Surrogate-model predictions

Pnma Pt2Ge3(001) on Pnma NiGe(001); estimated r2SCAN+rVV10; W_sep 3.24 J m-2
TaO2(100) on a V6Si5(110) substrate; estimated r2SCAN+rVV10; W_sep 1.95 J m-2
Cmcm TiSi2(021) on P-6m2 InSe(0001); estimated r2SCAN+rVV10 (remark: this method failed a lab check: work of separation); W_sep 0.27 J m-2
Pd3Sn(111) on an ilmenite-type CaSnO3(0001) substrate; estimated r2SCAN+rVV10 (remark: this method failed a lab check: work of separation); W_sep 0.75 J m-2
FeNi3(111) on a Sb(0001) substrate; estimated r2SCAN+rVV10; W_sep 1.76 J m-2
Y(0001)/B-terminated VB2(0001); estimated r2SCAN+rVV10 (remark: this method has passed no lab check, and failed one on pairs that react); W_sep 4.74 J m-2
TiRu(110) on an InNbO4(110) substrate; estimated r2SCAN+rVV10 (remark: this method failed a lab check: work of separation); W_sep 2.68 J m-2
TiN(100) on a MgWO4(010) substrate; estimated r2SCAN+rVV10 (remark: this method failed a lab check: work of separation); W_sep 0.82 J m-2
Cu3NbSe4(100) on a Sr3Ti2O7(001) substrate; estimated r2SCAN+rVV10; W_sep 0.94 J m-2
Pm-3m LaSn3(100) on C2/m Ga2O3(100); estimated r2SCAN+rVV10 (remark: this method failed a lab check: work of separation); W_sep 0.94 J m-2
CaZrO3(100) on a LaFeO3(100) substrate; estimated r2SCAN+rVV10; W_sep 3.06 J m-2
Fd-3m NdPt2(110) on Fm-3m Al(111); estimated r2SCAN+rVV10; W_sep 3.14 J m-2
Ir2P(111) on a TmIn3(110) substrate; estimated r2SCAN+rVV10; W_sep 2.79 J m-2
Pd2Si(0001) on a LaBi(100) substrate; estimated r2SCAN+rVV10; W_sep 1.73 J m-2
SiO2(101) [P41212] on a Sr4P2O(101) substrate; estimated r2SCAN+rVV10; W_sep 2.74 J m-2
RbNdS2(10-14) on a SrF2(110) substrate; estimated r2SCAN+rVV10; W_sep 0.74 J m-2
I4/mcm Nb5Si3(100) on Im-3m Nb(100); estimated r2SCAN+rVV10; W_sep 4.27 J m-2
P63/mmc Ti2GaC(0001) on Fd-3m LaPt2(110); estimated r2SCAN+rVV10; W_sep 3.98 J m-2
I-42d CuInS2(110) on P6222 CrSi2(10-10); estimated r2SCAN+rVV10; W_sep 1.68 J m-2
LaPb3(100) on a Ti3B4(001) substrate; estimated r2SCAN+rVV10; W_sep 2.1 J m-2
Ir2Si(001) on a KBrO3(11-20) substrate; estimated r2SCAN+rVV10 (remark: this method failed a lab check: work of separation); W_sep 1.36 J m-2
Al(100) on a Pt2Si3(10-10) substrate; estimated r2SCAN+rVV10; W_sep 1.8 J m-2
fcc Co(100) on a Cr5B3(112) substrate; estimated r2SCAN+rVV10; W_sep 4.67 J m-2
Ta(110) on a HoMg(110) substrate; estimated r2SCAN+rVV10; W_sep 3.02 J m-2